Surrogate-model predictions

| crystal | theory | remark | work of separation W$_{sep}$ [J/m2] |
|---|---|---|---|
| Ti(0001) on Mo2N(101) (anti-anatase structure) | ML-estimated r2SCAN+rVV10 | this method has passed no lab check, and failed one on pairs that react | 5.63 |